MgMo2Ga (Fm-3m) by ML-DFT-r2SCAN -> Im(ε) at 633 nm 25.8
FeGaVNb (P2/m, No. 10) by ML-DFT-r2SCAN -> Im(ε) at 633 nm 26.5
Pt5TeBi (P4/mmm, No. 123) by ML-DFT-r2SCAN -> Im(ε) at 633 nm 29.1
In5HfZn (P4/mmm, No. 123) by ML-DFT-r2SCAN -> Im(ε) at 633 nm 28.1
TaNi5Cu2 (P-42m) by ML-DFT-r2SCAN -> Im(ε) at 633 nm 29.5
Al2CuAuSc4 (R-3m, No. 166) by ML-DFT-r2SCAN -> Im(ε) at 633 nm 16.7
InAuCu4 (R3c, No. 161) by ML-DFT-r2SCAN -> Im(ε) at 633 nm 11.4
Mg5Ir2Ga5 (C2/m) by ML-DFT-r2SCAN -> Im(ε) at 633 nm 19.2
V2TiZr2 (I4/mcm, No. 140) by ML-DFT-r2SCAN -> Im(ε) at 633 nm 23.4
Ta3Hf6B2H (Pnma, No. 62) by ML-DFT-r2SCAN -> Im(ε) at 633 nm 20.3
SrPdIn (P-62m) by ML-DFT-r2SCAN -> Im(ε) at 633 nm 10.5
Pt4LaCa3 (P4/mmm, No. 123) by ML-DFT-r2SCAN -> Im(ε) at 633 nm 20.0
Ni14CrTa (P4/mmm, No. 123) by ML-DFT-r2SCAN -> Im(ε) at 633 nm 29.2
InLaNb3 (Cmcm, No. 63) by ML-DFT-r2SCAN -> Im(ε) at 633 nm 23.8
FeTaZr2 (P4/mmm, No. 123) by ML-DFT-r2SCAN -> Im(ε) at 633 nm 22.8
PtSrC (P4/mmm, No. 123) by ML-DFT-r2SCAN -> Im(ε) at 633 nm 6.9